Nd2W2O7(TeO3)2 [P-1] was studied in ML-HSE06 hybrid DFT (remark: 4f levels left out), where its estimated E_g equals 4.64 eV. Cr4CTe5 [C2/m] was studied in ML-HSE06 hybrid DFT, where its estimated E_g equals 0.00 eV. Ag2GeTe3 [Cc] was studied in ML-HSE06 hybrid DFT, where its estimated E_g equals 0.52 eV. Y₅Zr₂GaCl₁₂ [P1̄] was studied in ML-HSE06 hybrid DFT, where its estimated E_g equals 0.98 eV. BaSi2Te2 [Pnma] was studied in ML-HSE06 hybrid DFT, where its estimated E_g equals 0.75 eV. Within ML-HSE06 hybrid DFT, SbHCl₆ [P1̄] is found to have an estimated E_g of 3.12 eV. Al12SbP11 [Cm] was studied in ML-HSE06 hybrid DFT, where its estimated E_g equals 1.93 eV. Within ML-GW (G0W0 from r²SCAN), Cs₂Sc₂Mo₃WO₁₆ [P1̄] is found to have an estimated E_g of 6.09 eV. Within ML-HSE06 hybrid DFT, Ta₅SiGe₃Se₁₁S₄ [P4/m] is found to have an estimated E_g of 0.00 eV. Within ML-HSE06 hybrid DFT, AuP₂Sb [Cmcm] is found to have an estimated E_g of 0.00 eV. Within ML-HSE06 hybrid DFT, TaMnBiS₄O₂ [P4₂nm] is found to have an estimated E_g of 0.14 eV. Within ML-HSE06 hybrid DFT, As₂MoH₁₂ [P2₁] is found to have an estimated E_g of 3.58 eV.